Machine-learning estimates, not calculations

An interstitial vanadium atom paired with an interstitial Na atom in diamond cubic Si in Fd3̄m was studied in estimated HSE06 hybrid DFT, where its binding energy (positive if they attract) (Na_i(+1) + vanadium_i(0) → Na_i–vanadium_i(+1)) equals 0.34 eV.
A complex of a sodium atom occupying a zinc site and interstitial nickel in wurtzite ZnO in P63mc was studied in estimated HSE06, where its binding energy (attraction positive) for Na_Zn(-1) + Ni_i(+2) → Na_Zn–Ni_i(+1) equals 1.52 eV.
The P_N substitutional defect next to substitutional Sb on the Si site in beta-Si3N4 was studied in ML-estimated HSE06, where its pair binding energy for a Fermi level at mid-gap equals 0.44 eV.
Within estimated HSE06, the nearest-neighbour pair of interstitial F and a single Ta atom replacing Sn in rutile SnO2 is found to have a complex binding energy with E_F at mid-gap of 0.77 eV.
An Al atom occupying a Ga site next to a Na_i interstitial in wurtzite GaN was studied in ML-estimated HSE06, where its binding energy (positive if they attract) (between neutral defects) equals 0 eV.
Within estimated HSE06, Se at a site normally held by O directly beside Cu at an interstitial site in β-Ga2O3 is found to have a binding energy of the neutral pair of 0.34 eV.
The Zn_C substitutional defect as a nearest neighbour of interstitial F in 4H-SiC in P63mc was studied in ML-estimated HSE06, where its complex binding energy, Zn_C(-1) + F_i(-1) → Zn_C–F_i(-2) equals 0.41 eV.
Within estimated HSE06, the nearest-neighbour pair of the Ca-on-Zr substitution and interstitial O in monoclinic ZrO2 is found to have a binding energy of the +1 complex of 1.29 eV.
Ga at a site normally held by O with the Cl-on-O substitution as its nearest neighbour in sinoite (Si2N2O) was studied in ML-estimated HSE06, where its defect-pair binding energy for Cl_O(0) + Ga_O(-1) → Cl_O–Ga_O(-1) equals 1.48 eV.
Within ML-predicted HSE06, the Sn-on-Hf substitution adjacent to Na occupying one Hf site in polar orthorhombic HfO2 in Pca21 is found to have a defect-pair binding energy for Na_Hf(-3) + Sn_Hf(0) → Na_Hf–Sn_Hf(-3) of 0.2 eV.
The Mg_In-W_Ga complex in InGaZnO4 in P2/m (an ordered alloy) was studied in surrogate HSE06, where its energy released by the reaction Mg_In(-1) + W_Ga(+3) → Mg_In–W_Ga(+2) equals 0.95 eV.
The Zn vacancy as a nearest neighbour of one Si atom in place of a host Zn atom in zinc-blende ZnSe was studied in ML-HSE06, where its binding energy associated with Si_Zn(+2) + v_Zn(0) → Si_Zn–v_Zn(+2) equals 0.54 eV.
Within ML-estimated HSE06, a complex of substitutional iodine on the oxygen sublattice and scandium in place of one aluminum atom in alpha-Al2O3 in R-3c is found to have a fixed-charge binding energy (q = -1) of 1.16 eV.
Ca on Si's site next to interstitial vanadium (V, which isn't a vacancy) in α-quartz SiO2 in P3221 was studied in surrogate hybrid DFT (HSE06), where its pair binding energy for E<sub>F</sub> at the VBM (energy cost of separating the pair) equals 0.94 eV.
Substitutional Zn on the Al sublattice next to a Co atom at an interstitial site in wurtzite AlN in P63mc was studied in ML-predicted HSE06, where its binding energy (positive if they attract) (Zn_Al(-1) + Co_i(0) → Zn_Al–Co_i(-1)) equals 0.38 eV.
Within ML-HSE06, Ga on Si's site next to interstitial Fe in hafnon, HfSiO4 is found to have a E_B (neutral) of 4.26 eV.
The 1NN complex of one Be atom in place of a host La atom with the In-on-La substitution in hexagonal La2O3 in P-3m1 was studied in ML-predicted HSE06, where its binding energy (positive if they attract) (Be_La(+1) + In_La(0) → Be_La–In_La(+1)) equals 0.47 eV.
The Cl_O-Cu_Ge pair in rutile GeO2 was studied in surrogate HSE06, where its binding energy of the neutral pair equals 4.33 eV.
The nearest-neighbour pair of the Mg-on-In substitution and one Na atom in place of a host In atom in bixbyite In2O3 was studied in ML-estimated HSE06, where its binding energy (positive if they attract) (Fermi level at the host's own trapped hole's level) equals 1.01 eV.
O occupying one As site paired with the As vacancy at nearest-neighbour distance in zinc-blende BAs was studied in ML-estimated HSE06, where its binding energy associated with O_As(0) + v_As(+1) → O_As–v_As(+1) equals 0.82 eV.
Within ML-predicted HSE06, one Ti atom in place of a host W atom next to a vacancy left by a missing W atom in tungstenite (WS2) in P63/mmc is found to have a binding energy (positive if they attract) (Ti_W(-1) + v_W(0) → Ti_W–v_W(-1)) of 0.91 eV.
Within ML-HSE06, Sc at a site normally held by Ca immediately neighbouring the Mg_Ca substitutional defect in alpha-CaF2 is found to have a binding energy (positive if they attract) (Mg_Ca(+1) + Sc_Ca(+1) → Mg_Ca–Sc_Ca(+2)) of -0.13 eV.
Within surrogate HSE06, S substituting for Ge immediately neighbouring one O atom in an interstitial position in germanium is found to have a fixed-charge binding energy for S_Ge(+1) + O_i(0) → S_Ge–O_i(+1) of 0.47 eV.
Substitutional Se on the C sublattice next to a missing C atom in C in Fd-3m was studied in ML-estimated HSE06, where its E_B (neutral) equals 10.34 eV.
Lu substituting for Zr in the first coordination shell of one O atom in an interstitial position in Hf0.5Zr0.5O2 in hafnia's polar orthorhombic form, with Hf and Zr in alternate (001) planes was studied in estimated HSE06, where its reaction energy gain for Lu_Zr(0) + O_i(+2) → Lu_Zr–O_i(+2) equals 0.66 eV.
The nearest-neighbour configuration of one In atom in place of a host Ti atom and N at a site normally held by O in tetragonal SrTiO3 was studied in ML-estimated HSE06, where its binding energy for all-neutral constituents equals 1.22 eV.
The Hf-on-Ga substitution directly beside a vacancy left by a missing Ga atom in zinc-blende GaP was studied in ML-HSE06, where its binding energy in the neutral charge state equals 2.34 eV.